These calculated values have been blurred a little, so none is exact.

If approximate r2SCAN is used for S in place of P at the interface of In0.5Al0.5P on In0.5Ga0.5P(001) (1.55×10¹⁴ per cm²), the resulting E_rel (P site, In₀.₅Al₀.₅P interior, main interface site = 0) is about 0.0 eV.
Note on substitutional Al on Ge or Si sites at the Si₀.₇₅Ge₀.₂₅/Si(001) interface (1.69×10¹⁴ atoms/cm²) (remark: the alloy is an ordered stand-in): dopant energy on the Si lattice site in the second Si₀.₇₅Ge₀.₂₅ atomic layer from the interface, relative to the primary interface site with approximate r2SCAN is 0.00 eV.
For the E_rel (As site, GaAs interior, main interface site = 0) for Se in place of As at the interface of AlAs on GaAs(001) (1.56×10¹⁴ per cm²), the approximate HSE06 value is about 0.10 eV.
For the Al₀.₅Ga₀.₅As/GaAs(001) heterostructure with an interfacial As atom replaced by Se (1.56×10¹⁴ atoms/cm²), the approximate HSE06 E_rel (As site, GaAs interior, main interface site = 0) is 0.08 eV.
Estimated E_rel (Al site, In₀.₅Al₀.₅As interior, main interface site = 0) for Mg in place of Al or In at the interface of In0.5Al0.5As on InP(001) (1.43×10¹⁴ per cm²) (approximate HSE06): -0.02 eV.
Approximate r2SCAN predicts the energy difference ΔE for Ge-site substitution in bulk-like Ge, measured from the main interface site for Be in place of Ge or Si at the interface of Ge on Si(110) (1.59×10¹⁴ per cm²) to be -0.21 eV.
With approximate r2SCAN, the energy at the substitutional site in the second Ge atomic layer relative to the main interface site for Bi_Ge at the GaAs/Ge(110) heterointerface (1.46×10¹⁴ atoms/cm²) is about 0.01 eV.
If approximate r2SCAN is used for Mn_Ga or Mn_In at the In₀.₅Ga₀.₅As/InP(001) interface (1.43×10¹⁴ atoms/cm²), the resulting E_rel (In site, InP interior, main interface site = 0) is 0.08 eV.
Modelling C_As or C_P at the In₀.₅Ga₀.₅As/InP(001) interface (1.43×10¹⁴ atoms/cm²) with approximate r2SCAN, one finds that the E_rel (P site, InP interior, main interface site = 0) is about 0.17 eV.
